Estimates for ideal, clean interfaces

Within surrogate r2SCAN+rVV10, a film of tetragonal Mo2B(101) on tetragonal Mn2Au(110) is found to have a work of separation of 3.47 J/m². Within surrogate r2SCAN+rVV10, a film of tetragonal NbPd3(112) on cubic PbTiO3(110) (remark: this method failed a lab check: work of separation) is found to have a work of separation of 2.41 J/m². Within surrogate r2SCAN+rVV10, B-terminated CuAl2-structured Mo2B(001) covered by Al(111) (remark: this method has passed no lab check, and failed one on pairs that react) is found to have a work of separation of 3.18 J/m². Within surrogate r2SCAN+rVV10, a film of tetragonal CuAl2(110) on hexagonal AuSn(10-11) is found to have a work of separation of 1.85 J/m². a film of cubic TbMg(100) on tetragonal Cu2ZnSnS4(001) was studied in surrogate r2SCAN+rVV10 (remark: this method failed a lab check: work of separation), where its work of separation equals 3.57 J/m². a film of trigonal Ta2C(01-11) on tetragonal PbTiO3(100) was studied in surrogate r2SCAN+rVV10 (remark: this method failed a lab check: work of separation), where its work of separation equals 2.41 J/m². a film of cubic Nb(110) on cubic VIr3(110) was studied in surrogate r2SCAN+rVV10, where its work of separation equals 6.01 J/m². a film of tetragonal CuInS2(101) on tetragonal CaZnF4(112) was studied in surrogate r2SCAN+rVV10, where its work of separation equals 0.72 J/m². Within surrogate r2SCAN+rVV10, I4/mmm SrGa4(101) on Im-3m Ta(110) is found to have a work of separation of 3.19 J/m². Within surrogate r2SCAN+rVV10, a film of cubic PrH2(111) on orthorhombic TaB(010) is found to have a work of separation of 3.07 J/m². Within surrogate r2SCAN+rVV10, P21/c MoO2(100) on Pm-3m ScAl3(111) is found to have a work of separation of 2.29 J/m². Within surrogate r2SCAN+rVV10, a film of cubic YZn(111) on cubic MgPd(100) is found to have a work of separation of 3.43 J/m². Within surrogate r2SCAN+rVV10, a film of orthorhombic SrNbO3(010) on tetragonal ZnAl2Se4(100) (remark: this method failed a lab check: work of separation) is found to have a work of separation of 0.97 J/m². Within surrogate r2SCAN+rVV10, a film of cubic Mo3Ga(100) on hexagonal Ti(0001) is found to have a work of separation of 5.01 J/m². P63/mmc Zr(10-10) on Pbcn V2C(010) was studied in surrogate r2SCAN+rVV10, where its work of separation equals 4.72 J/m². a film of tetragonal Ir3Si(101) on cubic TbHg(111) was studied in surrogate r2SCAN+rVV10, where its work of separation equals 4.04 J/m². Within surrogate r2SCAN+rVV10, a film of hexagonal ThNi2(10-10) on orthorhombic NiSb2(110) is found to have a work of separation of 3.67 J/m². P63/mmc VP(10-10) on Pa-3 PdSb2(100) was studied in surrogate r2SCAN+rVV10, where its work of separation equals 1.35 J/m². a film of orthorhombic V3B4(001) on tetragonal PbTiO3(210) was studied in surrogate r2SCAN+rVV10 (remark: this method failed a lab check: work of separation), where its work of separation equals 2.88 J/m². Pt-terminated delafossite-structured PtCoO2(0001) covered by CuAu(101) was studied in surrogate r2SCAN+rVV10 (remark: this method has passed no lab check, and failed one on pairs that react), where its work of separation equals 4.22 J/m². BaO-terminated cubic perovskite-structured BaZrO3(001) covered by Ba(110) was studied in surrogate r2SCAN+rVV10 (remark: this method failed a lab check: a work of adhesion's change between two substrates), where its work of separation equals 0.66 J/m². Within surrogate r2SCAN+rVV10, a film of cubic RuAl(110) on tetragonal Cs2HgO2(101) (remark: this method failed a lab check: work of separation) is found to have a work of separation of 0.42 J/m². Within surrogate r2SCAN+rVV10, a film of cubic YRh2(111) on hexagonal Tm(0001) is found to have a work of separation of 3.4 J/m². Within surrogate r2SCAN+rVV10, a film of tetragonal Mo3B2(110) on cubic Ra(110) is found to have a work of separation of 2.14 J/m².